Surrogate-model predictions

P21/m PbTi3O7(100) on F-43m CdSe(110) by surrogate r2SCAN+rVV10 → interface separation energy 0.41 J m-2
cubic tin telluride (100) covered by tetragonal SrGa4(112) by surrogate r2SCAN+rVV10 (remark: this method failed a lab check: work of separation) → interface separation energy 0.84 J m-2
indium(101)/N-terminated molybdenum mononitride (11−20) interface by surrogate r2SCAN+rVV10 (remark: this method has passed no lab check, and failed one on pairs that react) → work of interfacial separation per unit area 0.9 J m-2
tetragonal BaNb7O9(001) covered by cubic LaPd3(100) by surrogate r2SCAN+rVV10 → interface separation energy 2.6 J m-2
monoclinic titanium monoxide (20-1) covered by fcc gold(110) by surrogate r2SCAN+rVV10 → interface separation energy 2.62 J m-2
antifluorite sodium oxide (111) covered by orthorhombic nickel monosilicide (011) by surrogate r2SCAN+rVV10 (remark: this method failed a lab check: work of separation) → interface separation energy 1.49 J m-2
trigonal SrZn2P2(10-11) covered by rhombohedral RbTbSe2(10-11) by surrogate r2SCAN+rVV10 → interface separation energy 0.54 J m-2
Cmcm ScSi(010) on Fm-3m Al(100) by surrogate r2SCAN+rVV10 → interface separation energy 1.88 J m-2
cubic LaPd3(111) covered by cubic LaNi2(111) by surrogate r2SCAN+rVV10 → interface separation energy 2.27 J m-2
trigonal CaMg2Bi2(10-11) covered by β-Ta2N(11-2-1) by surrogate r2SCAN+rVV10 (remark: this method failed a lab check: work of separation) → interface separation energy 1.35 J m-2
hexagonal strontium(0001) covered by MAX-phase Ti2GaN(0001) by surrogate r2SCAN+rVV10 → interface separation energy 2.1 J m-2
cubic trivanadium silicide (100) covered by tetragonal niobium tetratelluride (100) by surrogate r2SCAN+rVV10 → interface separation energy 2.36 J m-2
tetragonal dinickel boride (101) covered by hexagonal vanadium aluminum carbide (0001) by surrogate r2SCAN+rVV10 → interface separation energy 5.51 J m-2
hexagonal magnesium(10-11) covered by hexagonal rhenium(0001) by surrogate r2SCAN+rVV10 → interface separation energy 2.95 J m-2
tetragonal rubidium azide (112) covered by tetragonal Mo3B2(201) by surrogate r2SCAN+rVV10 (remark: this method failed a lab check: work of separation) → interface separation energy 0.94 J m-2
orthorhombic Ag2BaSnS4(100) covered by hexagonal magnesium telluride (11-20) by surrogate r2SCAN+rVV10 → interface separation energy 0.69 J m-2
cubic sodium fluoride (100) covered by B2 YAg(110) by surrogate r2SCAN+rVV10 (remark: this method failed a lab check: work of separation) → interface separation energy 0.63 J m-2
tetragonal lithium hydroxide (001) covered by rutile iridium oxide (110) by surrogate r2SCAN+rVV10 (remark: this method failed a lab check: work of separation) → interface separation energy 0.5 J m-2
tetragonal Pt3Ge(211) covered by hexagonal hafnium(0001) by surrogate r2SCAN+rVV10 → interface separation energy 5.21 J m-2
trigonal hafnium disulfide (0001) covered by cubic lanthanum monosulfide (100) by surrogate r2SCAN+rVV10 (remark: this method failed a lab check: work of separation) → interface separation energy 1.23 J m-2
tetragonal Ba2ZrO4(001) covered by cubic lanthanum dihydride (110) by surrogate r2SCAN+rVV10 (remark: this method failed a lab check: work of separation) → interface separation energy 0.66 J m-2
hexagonal gallium(II) sulfide (0001) covered by orthorhombic CsS(010) by surrogate r2SCAN+rVV10 → interface separation energy 0.22 J m-2
L21 Co2FeAl(111) covered by tetragonal Hf2Ge(112) by surrogate r2SCAN+rVV10 → interface separation energy 4.11 J m-2
orthorhombic thorium disulfide (100) covered by orthorhombic Ru2Si(010) by surrogate r2SCAN+rVV10 (remark: this method failed a lab check: work of separation) → interface separation energy 1.66 J m-2